Surrogate-model predictions

Within estimated hybrid DFT (HSE06), the silicon-barium pair (Si_O–Ba_Zr) in monoclinic ZrO2 (P2_1/c) is found to have a pairing energy ((Ba_Zr-Si_O) (q = -2) from Ba_Zr (q = -2) + Si_O (q = 0), positive means attraction) of 1 eV.

Within ML-predicted hybrid DFT (HSE06), the tin-germanium pair (Sn_C–Ge_Si) in 4H-SiC (P6_3mc) (remark: shallow levels aren't counted) is found to have an E(0/+1) - E_VBM of 0.75 eV.

Within ML-predicted hybrid DFT (HSE06), the titanium-carbon pair (Ti_La–C_O) in hexagonal La2O3 (P-3m1) (remark: shallow levels aren't counted) is found to have an E(+1/+3) - E_VBM of 3.07 eV.

Within surrogate hybrid DFT (HSE06), the oxygen-nitrogen pair (O_i–N_O) in low quartz (SiO2) is found to have a pairing energy (p-type limit, EF = Ev, positive means attraction) of 1.85 eV.

The tungsten-magnesium pair (W_Al–Mg_Al) in α-Al2O3 was studied in ML-hybrid DFT (HSE06), where its pairing energy (p-type limit, EF = Ev, positive means attraction) equals 0.39 eV.

The yttrium-arsenic pair (Y_Hf–As_O) in polar orthorhombic HfO2 (Pca2_1) was studied in ML-estimated hybrid DFT (HSE06) (remark: shallow levels aren't counted), where its E(+2/+4) - E_VBM equals 1.86 eV.

Within ML-hybrid DFT (HSE06), the zirconium-oxygen pair (Zr_Ca–O_F) in fluorite CaF2 is found to have a pairing energy (EF = Ev + Eg/2, positive means attraction) of 2.09 eV.

Within estimated DFT (r2SCAN), interstitial titanium (Ti_i) diffusion in bixbyite Y2O3 (3+ charge state) is found to have a migration barrier of 1.99 eV.

Within ML-hybrid DFT (HSE06), Sn on C's site next to vanadium (V, which isn't a vacancy) on C's site in C (Fd-3m) is found to have a pairing energy (neutral pair from neutral constituents, positive means attraction) of -0.23 eV.

The manganese-palladium pair (Mn_i–Pd_Si) in Si was studied in ML-predicted hybrid DFT (HSE06), where its pairing energy ((Pd_Si-Mn_i) (q = -1) from Pd_Si (q = -1) + Mn_i (q = 0), positive means attraction) equals 1.43 eV.

The vacancy-chlorine pair (V_B–Cl_N) in h-BN (P6_3/mmc) was studied in surrogate hybrid DFT (HSE06), where its pairing energy ((Cl_N-V_B) (q = -2) from Cl_N (q = 0) + V_B (q = -2), positive means attraction) equals 6.01 eV.